Estimated by a model fitted to DFT

Task: estimate the surrogate r2SCAN+rVV10 result for the R-3m CdCl2(0001)/P-3m1 Sm2O2S(0001) interface.
Answer: work of separation (WoS) 0.5 J/m2

Task: estimate the surrogate r2SCAN+rVV10 result for the P63/mmc Hf3Al3C5(0001)/Cmcm YSi(010) interface.
Answer: work of separation (WoS) 1.96 J/m2